{"formula": "Ba3GeO(010)/Mg2V2O7(001) stack", "xc": "ML-r2SCAN+rVV10", "remark": "this method failed a lab check", "work of separation [J/m²]": 1.25}
{"formula": "MgGa4S7", "sg": "No. 31", "xc": "ML-r²SCAN", "predicted band gap [eV]": 2.98}
{"formula": "Pt3Cu3Zn2", "sg": "Pmmm", "xc": "ML-r²SCAN", "shear modulus [GPa]": 67}
{"formula": "CuPt/a-SiO2 interface", "xc": "ML-r²SCAN", "remark": "a learned potential made the glass; this method failed a lab check", "effective work function [eV]": 4.67}